compound & symmetry & case & theory & remark & result \\
\hline
Mg8Zn32Sb21As3 & P4/m & - & ML-r²SCAN & - & modulus of rigidity (G) 26.7 GPa \\
RhSi/6H-SiC(0001) stack & - & - & ML-r²SCAN & - & specific interface energy γi 1.74 J m⁻² \\
triclinic CuNiSe2 & P-1, No. 2 & neutral selenium vacancy (V_Se), in the selenium-rich limit & ML-r2SCAN+D4 & - & E_form 1.78 eV \\
monolayer MoSSe (S side down) on Fe(110) & - & - & ML-r2SCAN+rVV10 with HSE06 band edges & this method failed a lab check & φBn 0.63 eV \\
triclinic CsBa3PaCN5F9 & P-1, No. 2 & promethium at the carbon position (Pm_C) & ML-r2SCAN with HSE06 band edges & further charges may be stable; 4f levels left out & E(+/0) - E_VBM 2.16 eV \\
amorphous AlLaON (34.2 at.% Al, 7.5 at.% La, 49.5 at.% O and 8.7 at.% N) & - & - & ML-r2SCAN with HSE06's shift & a learned potential made the glass; this method failed a lab check & estimated Eg (Tauc) 5.12 eV \\
tetragonal Ba3Ti2O7 & I4/mmm, No. 139 & protactinium at the titanium position (Pa_Ti) & ML-HSE06 & further charges may be stable & E(+/0) - E_VBM 1.88 eV \\
film of Pb(001) on Ta-terminated Ta2AlC(0001) & - & - & ML-r2SCAN+rVV10 & this method failed a lab check & interface separation energy 2.60 J m⁻² \\
La2IrIn8 & P4/mmm & - & ML-r²SCAN & - & electron-phonon resistivity at 300 K 21.6 μΩ cm \\
YAu/ZnS(001) stack & - & - & ML-r2SCAN with HSE06 band edges & this method failed a lab check & φBn 0.72 eV \\
rhombohedral Ba2NBr & R-3m, No. 166 & - & ML-HSE06 & - & estimated band gap 1.94 eV \\
triclinic BaGe(BO3)2 & P-1, No. 2 & - & ML-r2SCAN+rVV10 & - & estimated band gap 4.87 eV \\
amorphous As15Se85 & - & - & ML-HSE06 & a learned potential made the glass & estimated band gap excluding tail states 2.16 eV \\
monoclinic Na4GeTa2TeO12 & C2, No. 5 & - & ML-r²SCAN & - & estimated band gap 3.37 eV \\
film of Pnma YF3(010) on I4/mmm Ba2ZrS4(001) & - & - & ML-r2SCAN+rVV10 with HSE06 band edges & - & band offset VBM(YF3) − VBM(Ba2ZrS4) -5.09 eV \\
tetragonal La2Pd2O5 & P42/m, No. 84 & carbon at the oxygen position (C_O), under the most favorable growth conditions for the defect & ML-r2SCAN with HSE06 band edges & further charges may be stable & defect formation energy at mid-gap 7.38 eV \\